A fitted model's guesses (not simulated directly)

Q: What does ML-DFT-r2SCAN give for the (100) surface plane of TiAl7InLa7O24 (P1, triclinic)?
A: The ionization energy is 3.33 eV.

Task: estimate the ML-r2SCAN+rVV10 with HSE06 band edges result for Cl on Se's site in BaHgSe2 (Pmc21) (remark: further charges may be stable).
Answer: transition level above valence band (+1/0) 1.39 eV

Q: What does ML-DFT-r2SCAN give for Zr4V3 (P6/mmm)?
A: The energy of formation is 0.10 eV/atom.

Q: What does ML-DFT-r2SCAN give for VMo2B2 (P4/mbm, tetragonal)?
A: The plasma frequency is 4.75 eV.